Machine-learning estimates, not calculations

InGaSb₂(100) [P4̄m2] [zincblende (110)] deposited on MgPSe₃(0001) [R3̄]
functional: estimated r2SCAN+rVV10
W_sep: 0.22 J/m2

Cu₃Al(001) [Pmmn] deposited on W(110) [Pm3̄n]
functional: estimated r2SCAN+rVV10
W_sep: 4.08 J/m2

NbTe₄(100) [P4/mcc] deposited on CuAlSe₂(110) [I4̄2d]
functional: estimated r2SCAN+rVV10
remark: this method failed a lab check: work of separation
W_sep: 0.34 J/m2

SrS₂(112) [I4/mcm] deposited on Cu₂CdSnTe₄(001) [I4̄2m]
functional: estimated r2SCAN+rVV10
W_sep: 0.57 J/m2

LaCd(100) [Pm3̄m] deposited on DyH₂(110) [Fm3̄m]
functional: estimated r2SCAN+rVV10
W_sep: 1.43 J/m2

P63/mmc Ti2AlC(0001) on P-421c Pd4S(001)
functional: estimated r2SCAN+rVV10
W_sep: 5.21 J/m2

Pm-3n V3Sb(110) on P-62m Yb3Si5(10-11)
functional: estimated r2SCAN+rVV10
W_sep: 4.26 J/m2

TiRe(100) [Pm3̄m] deposited on NbGa₃(101) [I4/mmm]
functional: estimated r2SCAN+rVV10
W_sep: 4.88 J/m2

TiAlN₂(001) [P4/mmm] [rock salt (100)] deposited on NaHoS₂(0001) [R3̄m]
functional: estimated r2SCAN+rVV10
remark: this method failed a lab check: work of separation
W_sep: 0.72 J/m2

Cu₁₅Si₄(110) [I4̄3d] deposited on OsSi(110) [P2₁3]
functional: estimated r2SCAN+rVV10
remark: this method failed a lab check: work of separation
W_sep: 3.39 J/m2

TiTc(100) [Pm3̄m] deposited on ZrAl₃(101) [I4/mmm]
functional: estimated r2SCAN+rVV10
W_sep: 4.36 J/m2

RbF(100) [Fm3̄m] deposited on As₂Te₃(100) [C2/m]
functional: estimated r2SCAN+rVV10
W_sep: 0.17 J/m2

Ga(001) [Cmce] deposited on Sc₅Si₃(0001) [P6₃/mcm]
functional: estimated r2SCAN+rVV10
W_sep: 3 J/m2

MnPt(001) [P4/mmm] deposited on Ti₄O₅(001) [I4/m]
functional: estimated r2SCAN+rVV10
W_sep: 2.3 J/m2

DyH₂(111) [Fm3̄m] deposited on FePt(001) [P4/mmm]
functional: estimated r2SCAN+rVV10
W_sep: 2.76 J/m2

ZrTe(112̄0) [P6̄m2] deposited on Fe(110) [Im3̄m]
functional: estimated r2SCAN+rVV10
W_sep: 2.53 J/m2

Pb(111) [Fm3̄m] deposited on Na₄OI₂(001) [I4/mmm]
functional: estimated r2SCAN+rVV10
remark: this method failed a lab check: work of separation
W_sep: 0.26 J/m2

ScSb(100) [Fm3̄m] deposited on PdP₂O₆(010) [Pmna]
functional: estimated r2SCAN+rVV10
remark: this method failed a lab check: work of separation
W_sep: 1.11 J/m2

Pnma IrSi(010) on Fm-3m LaH2(110)
functional: estimated r2SCAN+rVV10
W_sep: 1.98 J/m2

CuAu(101)/IrO₂(110)
functional: estimated r2SCAN+rVV10
remark: this method has passed no lab check, and failed one on pairs that react
W_sep: 1.93 J/m2

Au(001)/NiSi(111)
functional: estimated r2SCAN+rVV10
remark: this method has passed no lab check, and failed one on pairs that react
W_sep: 2.55 J/m2

YbIn(110) [Pm3̄m] deposited on ZrSi(111) [Cmcm]
functional: estimated r2SCAN+rVV10
W_sep: 1.96 J/m2

In(001) [I4/mmm] deposited on TiSi₂(001) [Fddd]
functional: estimated r2SCAN+rVV10
W_sep: 1.59 J/m2

Fe₃Al(110) [Fm3̄m] deposited on Au(100) [Fm3̄m]
functional: estimated r2SCAN+rVV10
W_sep: 3.57 J/m2